Approximate values from a learned model for real and hypothetical materials

ML-r2SCAN+rVV10 predicts that Pt(111) deposited on Ta3N5(110) (remark: this method failed a lab check) has a work of separation of 1.95 J m-2.
ML-r2SCAN+rVV10 gives amorphous Si11Ge6Te59S24 (remark: a learned potential made the glass) a formation energy relative to the pure elements of -0.12 eV per atom.
ML-r²SCAN gives a BaPbTeO6(0001) slab [P312, No. 149] a surface energy per unit area of 0.75 J m-2.
ML-r2SCAN+U gives La3CrTi3O12 [Pm] (remark: without LO-TO splitting) a highest Γ-point phonon frequency of 795 1/cm.
ML-r2SCAN+U predicts that Ca2FeScO5 [Cmc21] (remark: without LO-TO splitting) has a highest Γ-point phonon frequency of 695 1/cm.
ML-r2SCAN+rVV10 predicts that Sr3SbAs3S [Pnma] (remark: without LO-TO splitting) has a highest Γ-point phonon frequency of 291 1/cm.
ML-r²SCAN gives BiSbPd2 [P63/mmc, No. 194] an estimated band gap Eg of 0.00 eV.
an ML model of a dielectric-dependent hybrid with spin–orbit coupling predicts that the CaZr0.5Hf0.5O3/Ba0.5Pb0.5TiO3 heterojunction on PbZr0.75Ti0.25O3(001) (remark: this method failed a lab check) has a valence band offset (first layer relative to the second layer) of -1.21 eV.
ML-r²SCAN gives the (01-11) surface of Y3As7Os3S5 [P-3m1] a surface energy per unit area of 0.92 J m-2.
ML-r²SCAN predicts that amorphous P2O5-TiO2-SiO2-HfO2 (molar ratio 37:27.4:24.7:11) (remark: a learned potential made the glass) has an ε(0) of 7.5.
ML-r2SCAN+rVV10 predicts that AgMg(110) on PtCoO2(11−20) (delafossite structure) (remark: this method failed a lab check) has a work of separation of 2.54 J m-2.
ML-r²SCAN gives an IrCoSi2(010) slab [P21, No. 4] a surface energy per unit area of 1.91 J m-2.
ML-G0W0 with spin-orbit coupling predicts that RbAg3SeS [P-1, No. 2] has an estimated band gap Eg of 1.18 eV.
ML-r2SCAN+rVV10 gives Cu3Al(001) [Pmmn] grown on MgAl2C2(10-11) [P-3m1] (remark: this method failed a lab check) a work of separation of 1.56 J m-2.
ML-r2SCAN with HSE06's shift predicts that amorphous Zr0.42Al0.37Y0.11Hf0.1O0.7N0.7 (remark: a learned potential made the glass; this method failed a lab check) has an estimated Tauc band gap of 3.37 eV.
ML-r2SCAN with HSE06 band edges predicts that P on S's site in K4ZrTl4SiSn2S12 [P1] (in the growth that favours it most) (remark: further charges may be stable) has a midgap formation energy of 1.36 eV.
ML-r2SCAN with HSE06 band edges gives Co2Si on 4H-SiC(000-1) (remark: this method failed a lab check) an electron barrier height of 1.38 eV.
ML-r2SCAN+rVV10 with HSE06 band edges predicts that ZnGa2O4(110) [Fd-3m] contacted by LaZn5(10-10) [P6/mmm] (remark: this method failed a lab check) has an electron barrier height of 0.48 eV.
ML-r2SCAN+U and HSE06 gives FeSO4·H2O [C2/c] a static εr of 6.7.
an ML model of the study of adsorption in HSE06+D4 (starting from r2SCAN's structures) gives a Zr4N5(001) slab [I4/m, No. 87] a H* adsorption energy ΔE_ads (hybrid DFT, HSE06+D4) of -0.51 eV.
ML-r2SCAN+rVV10 gives amorphous Si0.67Al0.33O0.58N0.84 (remark: a learned potential made the glass) a formation energy relative to the pure elements of -1.86 eV per atom.
ML-r2SCAN+rVV10 gives Vac_La^{0} in VLaS4 [C2/m, No. 12] (lanthanum-rich environment) an E_f of 8.43 eV.
ML-r²SCAN gives CuRuSb4 [P2/m, No. 10] a K0 of 93 GPa.
ML-r2SCAN+rVV10 predicts that HoPO4 [P-1] has a K0 of 124 GPa.
ML-r2SCAN+rVV10 gives the monolayer GaSe/Ca2N interface an unrelaxed work of separation W_sep of 1.47 J m-2.
ML-r2SCAN+rVV10 with HSE06 band edges gives InGaAs2(100) [P-4m2] [zincblende (110)] on top of CdS(110) [F-43m] a valence band offset (film relative to the substrate) of 1.52 eV.
ML-r2SCAN+rVV10 predicts that Pm-3m CoGa(110) on Pa-3 PtAs2(110) (remark: this method failed a lab check) has a work of separation of 2.33 J m-2.
ML-r²SCAN gives Mg2Ta10Ti3Zn5 [P-4m2, No. 115] a direction-averaged coefficient of linear thermal expansion (CLTE) at 300 K of 8.3 ppm/°C.
ML-r2SCAN+rVV10 with HSE06 band edges predicts that Co(0001) on ThO2(110) (fluorite structure) has an electron barrier height of 2.95 eV.
ML-HSE gives Mg2FePO6 [I4/m, No. 87] an estimated band gap Eg of 3.55 eV.
ML-RPBE gives a Mg8Sc3Ge3B(001) slab [P-4b2, No. 117] a ΔE_O (RPBE) of -1.78 eV.
ML-GGA-PBEsol predicts that Ba3Lu2O5S [P4/mmm] has an ε∞ of 4.68.